| Formula | Symmetry | Theory | Vibrational free energy at 1000 K [meV/atom] |
|---|---|---|---|
| PdSnSe3 | #12 | ML-r²SCAN+rVV10 | -449 |
| ZrSn2Se4 | #55 | ML-r²SCAN+rVV10 | -490 |
| ZrPdGe | #216 | ML-r2SCAN | -382 |
| Ba2Nd(CO3)2F3 | Pbcn | ML-r2SCAN | -224 |
| LuSc2 | #227 | ML-r2SCAN | -448 |
| Li2W2O5 | #14 | ML-r²SCAN+rVV10 | -191 |
| SrCuSF | #129 | ML-r2SCAN | -390 |
| ScMoAs3 | #11 | ML-r2SCAN | -366 |
| Ba2Sr3Ca5Mg5P10 | #5 | ML-r²SCAN+rVV10 | -361 |
| Zr5Ta2PS5 | R-3m | ML-r2SCAN | -331 |
| Pb(O2)F2 | #13 | ML-r²SCAN+rVV10 | -358 |
| SnPO | #12 | ML-r²SCAN+rVV10 | -305 |
| HgGa2Se4 | #82 | ML-r2SCAN | -456 |
| Mg2HfSnN4 | #10 | ML-r2SCAN | -201 |
| CrTaO4 | #14 | ML-r2SCAN | -184 |
| HfSe2S6 | P1 | ML-r²SCAN+rVV10 | -367 |
| LiHf4Te8 | #12 | ML-r2SCAN | -499 |
| Y3MgInS7 | #173 | ML-r2SCAN | -353 |
| BaPtP | #182 | ML-r2SCAN | -455 |
| CaGd2CrAuO6 | #4 | ML-r2SCAN | -269 |
| LiSbAs4Se8 | #1 | ML-r²SCAN+rVV10 | -466 |
| Ge6Sb4Pt25 | #148 | ML-r2SCAN | -487 |
| Ba2MgO3 | #15 | ML-r2SCAN | -318 |
| ScVBiO6 | #15 | ML-r²SCAN+U | -221 |